Approximate values from a learned model for known or invented materials (not first-principles results):

With ML-r²SCAN+rVV10, we obtain for ZrTeS4 (space group P2/m, no. 10) an electron band mass of 0.50 m_0.

Calculations on Sr4Si2P3H8 (space group Pm, no. 6) with ML-DFT (r2SCAN) yield an electron band mass of 0.79 m_0.

With ML-r²SCAN+U, we obtain for Y2Cu2O5 (space group P-62m, no. 189) an electron band mass of 3.0 m_0.

Calculations on Na2LaYO4 (space group P2/m, no. 10) with ML-DFT (r2SCAN) yield an electron band mass of 0.75 m_0.

Calculations on Rb4V3Br3O7F6 (space group C2/m, no. 12) with ML-r²SCAN+rVV10 yield an electron band mass of 9.1 m_0.

With ML-DFT (r2SCAN), we obtain for Sr3LaRhO6 (space group R-3c, no. 167) an electron band mass of 4.3 m_0.

Calculations on Be(SCN)2 (space group C2, no. 5) with ML-r²SCAN+rVV10 yield an electron band mass of 1.27 m_0.

With ML-r²SCAN+U+rVV10, we obtain for K8Cr4Br15F5 (space group C2/m, no. 12) an electron band mass of 10.4 m_0.

Calculations on Zn4Zr3O10 (space group Pbca, no. 61) with ML-DFT (r2SCAN) yield an electron band mass of 0.55 m_0.

Calculations on RbPa3O8 (space group R-3m, no. 166) with ML-r²SCAN+rVV10 yield an electron band mass of 8.0 m_0.

Calculations on NiCO3 (space group Pnma) with ML-r²SCAN+U yield an electron band mass of 11.2 m_0.

With ML-HSE06 with spin-orbit coupling where it matters, over all directions, we obtain for SrNpO3 (space group Imma, no. 74) an electron band mass of 2.25 m_0.